Approximate values: calculated results with some random noise added.

This section concerns the Se-O pair (Se_Si–O_i) in diamond cubic Si, whose (2+/1+) double donor level below the conduction band in approximate DFT-HSE06 is about 0.81 eV.
Approximate DFT-HSE06 predicts the (2+/1+) double donor level below the conduction band for the Mg-H pair (Mg_C–H_i) in diamond (C) (remark: at or just beyond a band edge in HSE06) to be 5.29 eV.
The approximate DFT-HSE06 result for the (2-/3-) triple acceptor level below the conduction band of a B-vacancy complex (B_Ge–V_Ge) in α-Ge is about 0.28 eV.
The table lists the approximate DFT-HSE06 (1+/0) donor level below the conduction band for the O-vacancy pair (O_N–V_B) in BN (F-43m, No. 216) as about 4.86 eV.
In this work, the (4+/2+) transition level below the conduction band for the Cl-Y pair (Cl_O–Y_Zr) in baddeleyite (ZrO2) (remark: the host may rearrange around Cl_O–Y_Zr(+2)) at the approximate DFT-HSE06 level is about 4.95 eV.
The approximate DFT-HSE06 data give the (1+/0) donor level below the conduction band for the C-Si pair (C_Si–Si_C) in 4H-SiC (P6_3mc, No. 186) as about 3.0 eV.
This section concerns F on C's site next to interstitial N in 4H-SiC (P63mc) (remark: F_C–N_i(+2) can rearrange into a lower defect; F_C–N_i can rearrange into a lower defect), whose (2+/1+) double donor level below the conduction band in approximate DFT-HSE06 is 2.70 eV.
This section concerns the Sn-O pair (Sn_Hf–O_i) in baddeleyite-type HfO2 (remark: the host may rearrange around Sn_Hf–O_i(-4)), whose (2-/4-) transition level below the conduction band in approximate DFT-HSE06 is 1.52 eV.
Approximate DFT-HSE06 predicts the (2+/0) transition level below the conduction band for the H-H pair (H_i–H_i) in zircon (ZrSiO4) to be about 2.8 eV.
Note on B on Al's site next to C on N's site in wurtzite AlN (P63mc): (2+/0) transition level below the conduction band with approximate DFT-HSE06 is 4.61 eV.
The approximate PBE0 value of the (2+/0) transition level below the conduction band for the Ge-Zr pair (Ge_Ga–Zr_Ga) in beta-Ga2O3 (C2/m, No. 12) (remark: at or just beyond a band edge in HSE06) is 0.4 eV.
The (1+/0) donor level below the conduction band for the Re-H pair (Re_W–H_i) in 2H-WSe2, according to approximate DFT-HSE06, is about 0.30 eV.
According to approximate DFT-HSE06, the (1+/0) donor level below the conduction band for Al on Si's site next to C on Si's site in β-Si3N4 (P63/m) (remark: the host may rearrange around Al_Si–C_Si(+1)) equals about 5.9 eV.
The entry for the As-Si pair (As_B–Si_B) in cubic BAs (F-43m, No. 216) records the approximate DFT-HSE06 (3+/2+) triple donor level below the conduction band as about 1.48 eV.
The approximate DFT-HSE06 prediction for the (2+/0) transition level below the conduction band of the F-H pair (F_O–H_i) in rhombohedral perovskite AlLaO3 is 1.20 eV.
Within the approximate DFT-HSE06 approximation, the (3+/0) transition level below the conduction band for the C-Zn pair (C_N–Zn_Al) in wurtzite AlN (remark: C_N–Zn_Al(+3) has rearranged away from the named sites) takes the value 4.51 eV.
The approximate DFT-HSE06 functional places the (1+/0) donor level below the conduction band for C on Ga's site next to a vacancy of Ga in wurtzite GaN (P63mc) at 2.19 eV.
